Q: What does ML-r2SCAN+rVV10 with HSE06 band edges give for 1L-ZrSe₃ on a Mo (100) electrode (remark: this method failed a lab check)?
A: The n-type SBH is 0.13 eV.

Task: estimate the ML-r2SCAN+rVV10 with HSE06 band edges result for 1L-GaSe on a Nb (110) electrode (remark: this method failed a lab check).
Answer: n-type SBH 1.47 eV

Task: estimate the ML-r2SCAN+rVV10 with HSE06 band edges result for 1L-HfSe₂ on a NiTe₂ electrode (remark: this method failed a lab check).
Answer: n-type SBH 0.25 eV

Task: estimate the ML-r2SCAN+rVV10 with HSE06 band edges result for 1L-TiS₃ on a Pt (100) electrode (remark: this method failed a lab check).
Answer: n-type SBH 0.18 eV

Task: estimate the ML-r2SCAN+rVV10 with HSE06 band edges result for 1L-MoSi₂N₄ on a VS₂ electrode (remark: this method failed a lab check).
Answer: n-type SBH 1.86 eV

Task: estimate the ML-r2SCAN+rVV10 with HSE06 band edges result for 1L-SnS₂ on a Pb (111) electrode (remark: this method failed a lab check).
Answer: n-type SBH 0.16 eV

Task: estimate the ML-r2SCAN+rVV10 with HSE06 band edges result for 1L-Sb₂Te₃ on a TaSe₂ electrode (remark: this method failed a lab check).
Answer: n-type SBH 0.56 eV

Q: What does ML-r2SCAN+rVV10 with HSE06 band edges give for 1L-MoS₂ on a Cd (0001) electrode (remark: this method failed a lab check)?
A: The n-type SBH is 0.23 eV.